Calculated results with some random noise added

At the approximate hybrid DFT (HSE06) level, F replacing O neighboring Ga replacing Al in θ-alumina shows a pairing energy for EF at the VBM (energy cost of separating the pair) of -0.12 eV.
At the approximate hybrid DFT (HSE06) level, C on O's site next to Ti on Hf's site in HfO2 (Pca21) (remark: the host may rearrange around C_O–Ti_Hf(+6); C_O–Ti_Hf(+6) may not be converged; the host may rearrange around C_O(+6); C_O(+6) may not be converged) shows a pairing energy for C_{O}⁶⁺ + Ti_{Hf}⁰ -> (C_{O}–Ti_{Hf})⁶⁺ (energy cost of separating the pair) of 1.31 eV.
According to approximate hybrid DFT (HSE06), B on Al's site next to Y on Al's site in wurtzite AlN (P63mc) has a pairing energy for B_{Al}⁺ + Y_{Al}⁰ -> (B_{Al}–Y_{Al})⁺ (energy cost of separating the pair) of 0.65 eV.
According to approximate hybrid DFT (HSE06), La replacing Hf neighboring an O vacancy in hafnon (hafnium silicate) has a pairing energy for La_{Hf}⁻ + V_{O}⁰ -> (La_{Hf}–V_{O})⁻ (energy cost of separating the pair) of 1.09 eV.
At the approximate hybrid DFT (HSE06) level, N replacing O neighboring W replacing Hf in HZO (HfZrO₄) (Pc) (an ordered alloy) (remark: a level of N_O–W_Hf may be missing) shows a pairing energy for neutral defects (energy cost of separating the pair) of 2.58 eV.
At the approximate hybrid DFT (HSE06) level, Si replacing Ge neighboring an interstitial H atom in alpha-quartz germanium dioxide shows a pairing energy for Fermi level at the host's own trapped hole's level (energy cost of separating the pair) of -0.05 eV.
According to approximate DFT (r2SCAN), Mo migration by the vacancy mechanism in CoSi2 (Fm-3m) (fluorite-type, on Co's site, paired with a vacancy of Co) has a migration barrier for 3D diffusion of 2.77 eV.
According to approximate hybrid DFT (HSE06), Cd replacing Ga neighboring Mn replacing Ga in gallium nitride (GaN) has a (+/0) donor level above the valence band of 1.07 eV.
According to approximate hybrid DFT (HSE06), antisite C on the Si sublattice neighboring antisite C on the Si sublattice in 4H-silicon carbide has a pairing energy for C_{Si}⁰ + C_{Si}⁰ -> (C_{Si}–C_{Si})⁰ (energy cost of separating the pair) of -0.23 eV.
According to approximate hybrid DFT (HSE06), Mg replacing Zn neighboring an interstitial H atom in IGZO (InGaZnO₄) (P2/m) (an ordered alloy) has a pairing energy for EF at midgap (energy cost of separating the pair) of -0.05 eV.
According to approximate hybrid DFT (HSE06), substitutional B neighboring an interstitial Fe atom in silicon (Si) has a pairing energy for B_{Si}⁻ + Feᵢ⁺ -> (B_{Si}–Feᵢ)⁰ (energy cost of separating the pair) of 0.33 eV.
According to approximate DFT (r2SCAN), interstitial Zn (Znᵢ) diffusion in tungsten diselenide (WSe₂) (P6₃/mmc) (bulk 2H, charge state 0) has a migration energy barrier Em parallel to the (0 0 1) plane of 1.12 eV.